ML estimates for known or invented materials (not simulated directly).

At the ML-HSE06 hybrid DFT level, FrCdBr₂Cl (P4/mmm, no. 123) shows an estimated band gap with spin-orbit coupling of 2.16 eV.

According to ML-r2SCAN meta-GGA, RuTaSi (Ima2, no. 46) has an estimated band gap with spin-orbit coupling of 0.00 eV.

At the ML-r2SCAN meta-GGA level, Mn$_5$Cr$_6$Ta (Immm, no. 71) shows an estimated band gap with spin-orbit coupling of 0.00 eV.

According to ML-r2SCAN meta-GGA, GaRh$_2$Nb$_2$Sb (I$\bar{4}$2d, no. 122) has an estimated band gap with spin-orbit coupling of 0.53 eV.

According to ML-HSE06 hybrid DFT, Ta$_2$In$_2$Ca (R$\bar{3}$m, no. 166) has an estimated band gap with spin-orbit coupling of 0.00 eV.

According to ML-r2SCAN+rVV10, Sc6CoTe2 (Amm2) has an estimated band gap with spin-orbit coupling of 0.00 eV.

At the ML-HSE06 hybrid DFT level, ZnCd3Sb2Br2 (Pmma) shows an estimated band gap with spin-orbit coupling of 1.17 eV.

At the ML-r2SCAN meta-GGA level, Co$_2$Pt$_3$Ge (Pmm2, no. 25) shows an estimated band gap with spin-orbit coupling of 0.00 eV.